Properties predicted by machine learning for materials that may not exist.

compound, space group, theory, electron effective mass [m_e]
RbCa2Ge2F11, I4/mmm, ML-r2SCAN+U, 1.3